glassy Nb<sub>0.51</sub>Zr<sub>0.49</sub>O<sub>x</sub>; ML-r2SCAN+rVV10 (remark: a learned potential made the glass); Young's modulus: 102 GPa
amorphous W3S58As39; ML-r2SCAN+rVV10 (remark: a learned potential made the glass); Young's modulus: 14.9 GPa